{"compound": "tetragonal Be2 Ga1 N4 P1", "space_group": "I-4, no. 82", "system": "temperature: 300", "method": "ML-r2SCAN", "r2SCAN-BTE orientationally averaged lattice thermal conductivity at 300 K in the isotopically pure limit [W/m·K]": 100}